Properties predicted by machine learning for known or invented materials.

[ML-DFT (r2SCAN)] Mg2HfZrO6 [R3]: total intensity of the IR-active modes = 9749 km/mol
[ML-r²SCAN+rVV10 and r²SCAN] SrCuNSe3 [P21/m]: effective mass of the hole polaron = 1.86 m_0
[ML-r²SCAN+rVV10 with HSE06 band edges] NiAl(110) [Pm-3m] on an AlWO4(20-1) [C2/m] substrate (remark: this method failed a lab check): ΦBp = 2.06 eV
[ML-DFT (r2SCAN)] HfZrNbIn [P4mm]: R at λ = 633 nm = 50.2 %
[ML-r²SCAN+SOC] C12H18FeO4 [#4]: valence-band spin-splitting constant = 0.0705 eV Å
[ML-DFT (r2SCAN)] La2Cd2O5 [C2/c], at 300 K: median τ of heat-carrying phonons = 8.2 ps
[ML-DFT (r2SCAN)] Sc8Ga3SiSn3Pt [#99]: total magnetic moment per atom = 0.001 μB/atom
[ML-DFT (r2SCAN)] BiIn2Zr2Mg6HfN3 [#123]: lateral contraction ratio ν = 0.238